## neodymium zinc oxide (NdZnO$_3$) [Pnma, #62], (121) facet
an ML model of the study of adsorption in HSE06+D4 (starting from r²SCAN's structures) results
OH adsorption energy (HSE06+D4): 0.8 eV

## Y2GaAl [P4/mmm], (001) surface
ML-PBEsol results
vacuum work function: 3.9 eV

## (100) intermetallic MgAgBi surface [F$\bar{4}$3m, #216]
ML-r²SCAN+rVV10 results
vacuum work function: 4.2 eV

## niobium ruthenium antimonide (NbRuSb) [F$\bar{4}$3m, #216], $\mathrm{S_{Sb}}$
ML-DD-RSH-CAM results
remark: further charges may be stable
(+1/0) donor level above the valence band: 0.9 eV

## AgTaO$_3$/LaAl$_x$Sc$_{1-x}$O$_3$ (x = 0.25) on SrTiO$_3$(001)
an ML model of a dielectric-dependent hybrid+SOC results
remark: this method failed a lab check
barrier height for holes going from AgTaO$_3$ to LaAl$_{0.25}$Sc$_{0.75}$O$_3$: 0.7 eV

## magnesium zinc sulfide (MgZn$_2$S$_3$) [Cc, #9], $\mathrm{V_{S}}$
ML-HSE06 results
remark: further charges may be stable
(0/-1) acceptor level above the valence band: 3.4 eV

## CrB2 on diamond(111)
ML-r²SCAN with HSE06 band edges results
remark: this method failed a lab check
electron barrier height: 4.4 eV

## (01$\bar{1}$5) Li$_4$OF$_2$ surface [R$\bar{3}$m, #166], from the bulk band edges
ML-HSE06 results
VBM depth below vacuum: 5.4 eV

## nickel aluminum silicide (Ni$_5$Al$_3$Si$_2$) [Cmcm, #63]
ML-r2SCAN results
plasma frequency: 4.5 eV

## indium gallium germanide (InGa$_2$Ge$_3$) [P3m1, #156]
ML-r2SCAN results
formation enthalpy: 0.0 eV atom⁻¹

## 71.8HfO$_2$-19.9Sc$_2$O$_3$-8.3Ta$_2$O$_5$ glass (mol%)
ML-r²SCAN with HSE06's shift results
remark: a learned potential made the glass; this method failed a lab check
estimated Tauc gap energy E$_T$: 5.1 eV

## In$_{0.8125}$Ga$_{0.1875}$As$_{0.75}$P$_{0.25}$/Ni on InAs$_{0.3125}$P$_{0.6875}$(001)
ML-HSE06+SOC results
remark: this method failed a lab check
barrier height for electrons going from In$_{0.8125}$Ga$_{0.1875}$As$_{0.75}$P$_{0.25}$ to Ni: 0.4 eV

## MgSn2O3 [Pnma], Ni on Mg's site, in the growth that favours it most
ML-r²SCAN with HSE06 band edges results
remark: further charges may be stable
defect formation energy E^f for a mid-gap Fermi level: 0.6 eV

## (100) rock-salt CuO surface
an ML model of the study of adsorption in HSE06 (starting from r²SCAN's structures) results
adsorption energy E$_{ads}$ of OH calculated with the HSE06 hybrid functional: 1.4 eV

## aluminum palladium selenide (AlPd$_{14}$Se) [Ima2, #46]
ML-r2SCAN results
estimated VBM–CBM gap: 0.0 eV

## VB2 on AlP(001)
ML-r2SCAN results
interface energy: 1.7 J m-2

## intermetallic RhPd$_2$Sn$_4$ [C2/m, #12]
ML-r2SCAN results
formation enthalpy: -0.4 eV atom⁻¹

## amorphous Al55Si45 oxynitride with 5% N
ML-r²SCAN+rVV10 results
remark: a learned potential made the glass
dens.: 2.7 g/cm3

## amorphous In5Ge6Se73Te16
ML-r²SCAN+rVV10 results
remark: a learned potential made the glass
dens.: 4.7 g/cm3

## GeSn2 [R-3]
ML-HSE06+D3 results
estimated VBM–CBM gap: 0.0 eV

## Li(100) on a ZnSiO$_3$(100) substrate
ML-r²SCAN+rVV10 results
remark: this method failed a lab check
separation work: 2.5 J m-2

## Mo [Pm$\bar{3}$n, #223], Li at infinite dilution
ML-r2SCAN results
impurity solution energy relative to its pure element: 0.9 eV

## double-layer BiBr$_3$
ML-r²SCAN+rVV10 results
remark: this method failed a lab check
interfacial work of separation: 0.18 J m-2

## intermetallic ScRh$_5$In$_4$ [P4/mmm, #123]
ML-r2SCAN results
plasma frequency: 3.8 eV

## AlAs$_{1-x}$P$_x$ (x = 0.0625)/AlAs on GaAs(001)
ML-HSE06+SOC results
remark: this method failed a lab check
barrier height for electrons going from AlAs$_{0.9375}$P$_{0.0625}$ to AlAs: 0.0 eV

## a-HfSiO$_4$/In$_3$Ca interface
ML-r2SCAN results
remark: a learned potential made the glass
unrelaxed work of separation: 1.4 J m-2

## barium magnesium tin phosphide (Ba$_2$Mg$_3$SnP$_4$) [Ibam, #72]
ML-r²SCAN+rVV10 results
estimated VBM–CBM gap: 0.6 eV

## a-SiO$_2$/a-HfO$_2$ heterostructure with a ternary oxide interlayer of 75 cation% Li and 25 cation% Ho
ML-r2SCAN results
remark: a learned potential made the glass; this method failed a lab check; the HfO2 is largely crystalline
threshold voltage shift: -0.76 V

## LiMgZnAlS$_4$ [Pc, #7]
ML-G0W0 with spin-orbit coupling results
estimated VBM–CBM gap: 5.3 eV

## scandium aluminum cadmium antimonide (ScAlCdSb) [Cmcm, #63]
ML-r²SCAN, quasi-harmonic to first order results
α$_V$/3 at 300 K (r2SCAN): 17 10⁻⁶/K

## intermetallic LuIrIn$_2$ [Pbam, #55], neutral $\mathrm{V_{In}}$, μ_In at the In-rich limit
ML-r2SCAN results
defect formation enthalpy ΔH$_f$: 1.6 eV

## (10$\bar{1}$1) intermetallic ScMg$_6$Ag surface [P$\bar{6}$m2, #187]
ML-r2SCAN results
γ$_{surf}$: 0.9 J m-2